Q: What does ML-r2SCAN+rVV10 give for orthorhombic GaScS2 (Amm2, No. 38)?
A: The reflectance at 450 nm is 37.2 %.

Q: What does ML-r²SCAN give for orthorhombic Y3NbW2 (Cmmm, No. 65) (remark: probably metallic, and in good metals electrons carry most of the heat)?
A: The theoretical minimum κ_L is 0.541 W/mK.

Q: What does ML-r²SCAN give for trigonal Lu9Fe2Ag3BC6 (P-3m1, No. 164)?
A: The absorptive part of the interband relative permittivity at 5 eV is 5.77.

Task: estimate the ML-r²SCAN result for Zr3NbSn2C2 (P3m1).
Answer: atomisation energy per atom 6.42 eV atom⁻¹